monoclinic ordered K0.5Rb0.5H3Au in No. 9, neutral vacancy on the hydrogen sublattice (V_H), H-rich by ML-DFT (LDA) => defect formation energy 0.51 eV
tetragonal V2LaBaO6 in No. 123, neutral vacancy on the barium sublattice (v_Ba), Ba-rich by ML-r²SCAN+U => defect formation energy 5.07 eV
tetragonal NiCoP in No. 129, neutral vacancy on the nickel sublattice (V_Ni), Ni-rich by ML-DFT-r2SCAN => defect formation energy 0.78 eV
monoclinic MnH2CAsO6 in No. 12, neutral vacancy on the carbon sublattice (V_C), C-rich by ML-r²SCAN+U => defect formation energy 3.15 eV
tetragonal Ag2Cr3NaO6 in No. 92, neutral vacancy on the sodium sublattice (V_Na), Na-rich by ML-r²SCAN+U => defect formation energy 3.07 eV
orthorhombic Pt3WTa2 in No. 51, neutral vacancy on the tungsten sublattice (V_W), W-rich by ML-DFT-r2SCAN => defect formation energy 2.05 eV
hexagonal NiSc2N in No. 194, neutral vacancy on the nitrogen sublattice (V_N), N-rich by ML-DFT-r2SCAN => defect formation energy 4.35 eV
trigonal CuYTeS in No. 156, neutral vacancy on the sulfur sublattice (V_S), S-rich by ML-DFT-r2SCAN => defect formation energy 4.04 eV